- double perovskite Ca2CoTaO6, (010) surface plane, from the bulk band edges: ML-HSE06 valence band maximum below the vacuum level 7.81 eV
- Sr4Bi2PbO9 (R-3, No. 148), (01-12) surface plane, from the bulk band edges: ML-r2SCAN valence band maximum below the vacuum level 4.08 eV
- Sb6VF12 (P3121), (10-12) surface, from the bulk band edges: ML-r2SCAN valence band maximum below the vacuum level 4.42 eV
- Pb2ZrTiO6 (Cc, No. 9), (010) surface plane, from the bulk band edges: ML-HSE06 valence band maximum below the vacuum level 6.36 eV
- BaZnGeO4 (P63), (10-12) surface, from the bulk band edges: ML-HSE06 valence band maximum below the vacuum level 7.48 eV
- Li3MoO5 (Pmc21), (100) surface, from the bulk band edges: ML-r²SCAN+rVV10 valence band maximum below the vacuum level 6.47 eV
- Rb3FeGeW2S9 (Cmm2, No. 35), (111) surface plane, from the bulk band edges: ML-r²SCAN+rVV10 valence band maximum below the vacuum level 4.58 eV
- YCuTeS (P21/c, No. 14), (11-1) surface plane, from the bulk band edges: ML-r2SCAN valence band maximum below the vacuum level 4.78 eV
- CrSi4O10 (P-1, No. 2), (011) surface plane, from the bulk band edges: ML-HSE06 valence band maximum below the vacuum level 9.07 eV
- CaWO4 (I41/amd, No. 141), (100) surface plane, from the bulk band edges: ML-r2SCAN valence band maximum below the vacuum level 8.24 eV
- Ag2HgGeSe3S (Cm, No. 8), (010) surface plane, from the bulk band edges: ML-r²SCAN+rVV10 valence band maximum below the vacuum level 5.78 eV
- Sr6ScGa(BO3)6 (R-3, No. 148), (31-42) surface plane, from the bulk band edges: ML-r2SCAN valence band maximum below the vacuum level 6.35 eV
- CdBeSi2P4 (I-4, No. 82), (100) surface plane, from the bulk band edges: ML-r2SCAN valence band maximum below the vacuum level 5.56 eV
- FeTaO4 (Pca21, No. 29), (010) surface plane, from the bulk band edges: ML-HSE06 valence band maximum below the vacuum level 8.53 eV
- CaAl2SiS6 (Cccm, No. 66), (101) surface plane, from the bulk band edges: ML-r²SCAN+rVV10 valence band maximum below the vacuum level 6.83 eV
- BaZnCdAs2 (P-3m1), (001) surface, from the bulk band edges: ML-r²SCAN+rVV10 valence band maximum below the vacuum level 4.22 eV
- K2PtC2 (P-3m1, No. 164), (10-11) surface plane, from the bulk band edges: ML-r2SCAN valence band maximum below the vacuum level 2.80 eV
- NdC6N9 (Cmcm, No. 63), (001) surface plane, from the bulk band edges: ML-r2SCAN (remark: 4f levels left out) valence band maximum below the vacuum level 7.30 eV
- NbP3O10 (P-4m2, No. 115), (001) surface plane, from the bulk band edges: ML-r²SCAN+rVV10 valence band maximum below the vacuum level 8.92 eV
- Au2SiSe3 (Cc, No. 9), (010) surface plane, from the bulk band edges: ML-r2SCAN valence band maximum below the vacuum level 5.77 eV
- Rb6BaAl2Sn6Ge2O17 (P-3, No. 147), (10-11) surface plane, from the bulk band edges: ML-r2SCAN valence band maximum below the vacuum level 4.17 eV
- BaSrFe4O8 (Cmc21, No. 36), (041) surface plane, from the bulk band edges: ML-r²SCAN+U valence band maximum below the vacuum level 5.85 eV
- Na2GeSeO6 (P-31c, No. 163), (0001) surface plane, from the bulk band edges: ML-r2SCAN valence band maximum below the vacuum level 4.84 eV
- Si2H10F10N2Np2 (C2/c, No. 15), (010) surface plane, from the bulk band edges: ML-r²SCAN+rVV10 valence band maximum below the vacuum level 4.59 eV